Estimated by a model fitted to DFT

Task: estimate the estimated r2SCAN+rVV10 result for Fd-3m Lu2Ti2O7(100)/Fm-3m NaF(100).
Answer: W_sep 0.46 J m⁻²

Q: What does estimated r2SCAN+rVV10 give for Fd-3m HfMo2(100) on Im-3m K(111)?
A: The W_sep is 1.2 J m⁻².